Estimates, from a fitted model

For each compound: ML-estimated χ [eV]; ML-estimated bulk modulus [gigapascals]
C3 Gd2 P6: 3.60 50.0
H6 N1 O1 P3 Sn1: 3.00 13.3
Cs1 Cu1: 1.72 8.4
Sr<sub>1.75</sub>Eu<sub>0.25</sub>GeSe<sub>4</sub>: 3.66 36.9
CH<sub>6</sub>ISnBr<sub>3</sub>: 3.42 9.9
indium(III) chloride: 4.31 13.4
S2 Sn3 Te7 Y2: 4.60 28.8
ordered VSe<sub>0.5</sub>S<sub>0.5</sub>: 3.52 104
Cd3 Cl2 O2: 4.72 69
F3 H6 N1 Pb1 S1 (Pc): 2.43 24.3
SnSe<sub>1.88</sub>S<sub>0.12</sub>: 5.17 32.8
S2 Sn1 Sr2 Te2: 3.77 33.5
Cu2 P1 Te3: 4.58 46.0